Learned estimates of DFT results for possibly hypothetical materials (not calculations)

When ZrNb2Tc(111) surface (space group No. 225) is calculated with ML-r2SCAN, the WF is 3.41 eV.
When Zn2ZrTe4 (space group No. 12) is calculated with ML-HSE06, the predicted VBM–CBM gap is 0.17 eV.
We ran ML-r2SCAN on TlScO3 (space group R-3) and found that its bulk modulus is 157 GPa.
When RbKGe4 (space group No. 216) is calculated with ML-r2SCAN, the predicted VBM–CBM gap is 0.48 eV.
When the KLaO2 (0001) [R-3m]/AlGaAs2 (112) [P-4m2] [zincblende (110)] heterointerface is calculated with ML-r2SCAN+rVV10 with HSE06 band edges, the valence band lineup (KLaO2 measured from AlGaAs2) is 0.72 eV.
We ran ML-r2SCAN on a-Co82Fe4B14 (remark: a learned potential made the glass) and found that its energy of formation from the elements is 0.06 eV per atom.
When Y7ZrW4N16 (space group No. 2) is calculated with ML-r2SCAN, the bulk modulus is 143 GPa.
We ran ML-r2SCAN on largely disordered HfCa on an amorphous ZrO2 substrate, interfacial oxygen 2 nm⁻² (remark: a learned potential made the glass) and found that its work of separation W_sep without relaxation is 4.54 J/m².
When interstitial hydrogen in Bi2O2(MoO4) (space group No. 15) is calculated with an ML model of the study of a defect (r2SCAN, against HSE06's band edges) (remark: further charges may be stable), the defect formation energy at mid-gap under the most favorable growth conditions is -0.02 eV.
We ran ML-r2SCAN+rVV10 with HSE06 band edges on Ca3BN3 (110) [P4/mmm] with a MoP (10-10) [P-6m2] overlayer (remark: this method failed a lab check) and found that its n-type SBH is 0.46 eV.
When Tl2SrTa2O7 (space group No. 139) is calculated with ML-r2SCAN, the bulk modulus is 90 GPa.
When the (102) surface of Al4GeSiTe2 (space group I-42m) is calculated with ML-r2SCAN+rVV10, the VBM depth below vacuum is 5.09 eV.
When Sc2Si2O7 (110) [C2/m] with a NiSb (10-10) [P63/mmc] overlayer is calculated with ML-r2SCAN+rVV10 with HSE06 band edges (remark: this method failed a lab check), the n-type SBH is 2.59 eV.
When a film of V (110) on BeAl2O4 (101) is calculated with ML-r2SCAN+rVV10 (remark: this method failed a lab check), the work of separation W_sep is 2.24 J/m².
When Rb2CeAsSe3Cl2 (space group No. 2) is calculated with ML-r2SCAN+rVV10, the electron effective mass is 8.1 m_0.
We ran ML-HSE06+SOC on the junction between InAlP (In fraction 0.0625) and In0.0625Al0.0625Ga0.875As, pseudomorphic on GaAs(001) (remark: this method failed a lab check) and found that its conduction band lineup (In0.0625Al0.0625Ga0.875As measured from In0.0625Al0.9375P) is 0.23 eV.